## a-Fe₈₅Hf₆B₉
ML-r2SCAN results
remark: a learned potential made the glass
energy of formation ΔEf: 0.07 eV per atom

## tetragonal Pd₅SnP (P4/mmm)
ML-PBEsol+SOC results
resistivity ρ at 300 K: 21.3 μΩ·cm

## Mn(NO3)2 (C2/c)
ML-r2SCAN+U+rVV10 results
B0: 25.5 GPa

## tetragonal Ba₈N₄OF₂ (I4/mmm)
ML-r2SCAN+rVV10 results
conduction-band effective mass: 0.52 m0

## tetragonal Mg₄Ag₅Sn(103) (P4/mmm)
ML-r2SCAN results
surface energy per unit area: 0.80 J/m^2

## 1L-PtSe₂ in contact with Sb (0001)
ML-r2SCAN+rVV10 results
ideal work of separation (unrelaxed): 0.27 J/m^2

## Al₃Mn/a-HfO₂ stack
ML-r2SCAN results
remark: a learned potential made the glass
work of separation W_sep without relaxation: 1.79 J/m^2

## rhombohedral TiNb₂O₆ (R3̄)
ML-r2SCAN results
formation energy per atom: -2.92 eV per atom

## orthorhombic YVO₃ (Imma)
ML-HSE06 results
predicted band gap Eg: 2.58 eV

## RaCoO3 (C2/m), (100) surface
ML-RPBE results
hydrogen adsorption energy calculated with the RPBE functional: -1.47 eV

## monoclinic V₂Ge₂Pt₃Rh (C2), neutral vanadium vacancy, V-rich
ML-r2SCAN results
formation energy: 1.65 eV

## triclinic C₁₆H₂₀O₃ (P1̄)
ML-HSE06 results
predicted band gap Eg: 4.32 eV

## cubic ZrTiNb₁₂Mo₄(210) (Fm3̄m)
ML-r2SCAN results
surface energy per unit area: 2.54 J/m^2

## WC (101̄0) (P6̄m2) contact on CdP₂ (100) (Pna2₁)
ML-r2SCAN+rVV10 with HSE06 band edges results
remark: this method failed a lab check
electron injection barrier: 1.04 eV

## Ca (001) on top of orthorhombic perovskite-type LaScO₃ (100)
ML-r2SCAN+rVV10 with HSE06 band edges results
electron injection barrier: 1.22 eV

## orthorhombic LiY₄TaFe₂Ni₇ (Fmm2)
ML-r2SCAN results
G-modulus: 39.5 GPa

## β-In0.25Ga1.75O3/β-Al1.25In0.5Ga0.25O3 on β-Ga2O3(001)
an ML model of a dielectric-dependent hybrid+SOC results
remark: this method failed a lab check
valence band discontinuity ΔEv (positive if higher in the first layer): 0.13 eV

## Ba5Mg6TiIn4Pd3 (P4/mmm)
ML-r2SCAN results
formation energy per atom: -0.42 eV per atom

## hexagonal KAs₄O₆At(112̄1) (P6/mmm), from the bulk band edges
ML-r2SCAN results
ionization energy: 5.51 eV

## junction between InGaSb (In content 25%) and Al₀.₂₅Ga₀.₇₅As₀.₅₆₂₅Sb₀.₄₃₇₅ on a (001) Si₀.₃₁₂₅Ge₀.₆₈₇₅ substrate
ML-HSE06+SOC results
remark: this method failed a lab check
valence band discontinuity ΔEv (positive if higher in the first layer): 0.78 eV

## tetragonal AgIn₂AsS₂ (I4̄m2), tin-on-indium substitution
ML-HSE06 results
remark: further charges may be stable
(0/−) acceptor level above the valence band: 1.07 eV

## melt-quenched amorphous Si₀.₉₆Al₀.₀₄O₁.₁₈₃N₀.₅₃₁
ML-r2SCAN results
remark: a learned potential made the glass
predicted Eg (with band tails): 3.81 eV

## L1₂-ordered Pd₃Ag
ML-PBEsol+SOC results
resistivity ρ at 300 K: 8.0 μΩ·cm

## tetragonal MgBe₂ZnTe₄ (I4̄), temperature: 300
ML-r2SCAN results
direction-averaged phonon thermal conductivity of the isotopically pure crystal at 300 K from the Boltzmann transport equation with r2SCAN: 15.7 W/m·K

## trigonal Pb₅Rh₂O₉ (P321)
ML-r2SCAN results
remark: without LO-TO splitting
ω_max(Γ): 627 cm-1

## orthorhombic Ca₃RhSn (Fmmm)
ML-r2SCAN results
B0: 42.3 GPa

## triclinic NH₄Fe(HKO₄)₂ (P1̄)
ML-HSE06 results
predicted band gap Eg: 3.85 eV

## trigonal Bi₃SbO₆ (P3̄m1)
ML-r2SCAN+rVV10 results
hole eff. mass: 1.26 m0

## ThMnSi2 (P4/m)
ML-PBEsol results
resistivity ρ at 300 K: 123 μΩ·cm

## crystalline Y/a-HfSiO₄ stack, with 4.5 interfacial O atoms per nm²
ML-r2SCAN results
remark: a learned potential made the glass; this method failed a lab check
metal gate effective work function: 3.66 eV

## ScPd4Au4 (I4/mmm), (110) surface
an ML model of the study of adsorption in HSE06 (starting from r2SCAN's structures) results
DFT-HSE06 adsorption energy of atomic oxygen: 1.73 eV

## monoclinic NaTaS₃(101̄) (C2/c)
ML-r2SCAN results
ionization energy: 6.26 eV